Approximate values from a learned model (not calculations)

crystal & symmetry & theory & remark & minimum lattice thermal conductivity [W/(m K)] \\
\hline
niobium palladium selenide (Nb2Pd3Se8) & Pbam, no. 55 & ML-r2SCAN & - & 0.437 \\
BaLaIr intermetallic & P2_1/m, no. 11 & ML-r2SCAN & probably metallic, and in good metals electrons carry most of the heat & 0.221 \\
YScMg2Ga intermetallic & C2/m, no. 12 & ML-r2SCAN & probably metallic, and in good metals electrons carry most of the heat & 0.759 \\
V9Fe2Cu9Pt2 intermetallic & P-1, no. 2 & ML-r2SCAN & probably metallic, and in good metals electrons carry most of the heat & 1.09 \\
barium scandium copper telluride (BaScCuTe3) & P2_1/m, no. 11 & ML-r²SCAN+rVV10 & - & 0.428 \\
lutetium iridium silicide (Lu5Ir4Si10) & P-6, no. 174 & ML-r2SCAN & probably metallic, and in good metals electrons carry most of the heat & 0.87 \\
Mg3Al2V2Si4O20 & P1, no. 1 & ML-r2SCAN & - & 1.61 \\
Ca3B5O7F7 & Cmc21 & ML-r2SCAN & - & 1.54 \\